Output of a DFT surrogate for materials that may not exist (not simulated directly).

We ran ML-r2SCAN with HSE06 band edges on the Al_Ge defect in orthorhombic GeO2 in Pbcn, No. 60 (remark: further charges may be stable) and found that its acceptor ionization energy (0/-) is 1.2 eV. When Ta on Sr's site in SrBeF4 in I41/a is calculated with ML-r2SCAN with HSE06 band edges (remark: further charges may be stable), the acceptor ionization energy (0/-) is 8.6 eV. When the Va_O defect in rhombohedral ordered K1.5Cs1.5WO3F3 in R-3, No. 148 is calculated with ML-r2SCAN with HSE06 band edges (remark: further charges may be stable), the acceptor ionization energy (0/-) is 5.6 eV. When the B_C defect in tetragonal BeAl2C2 in P-4m2, No. 115 is calculated with ML-r2SCAN with HSE06 band edges (remark: further charges may be stable), the acceptor ionization energy (0/-) is 0.3 eV. We ran ML-r2SCAN with HSE06 band edges on Ti on Zr's site in Zr2N2Se in P63/mmc (remark: further charges may be stable) and found that its acceptor ionization energy (0/-) is 1.4 eV. We ran ML-r2SCAN+rVV10 with HSE06 band edges on the Va_Bi defect in cubic Y3Ag3Bi4 in I-43d, No. 220 (remark: further charges may be stable) and found that its acceptor ionization energy (0/-) is 0.6 eV. We ran ML-DD-RSH-CAM on the Va_O defect in monoclinic Li2GeO3 in C2/c, No. 15 (remark: further charges may be stable) and found that its acceptor ionization energy (0/-) is 6.8 eV. When a Nd substitutional on Pd in Rb2PdAs2 in Cmcm is calculated with ML-HSE (remark: further charges may be stable; 4f levels left out), the acceptor ionization energy (0/-) is 1.3 eV.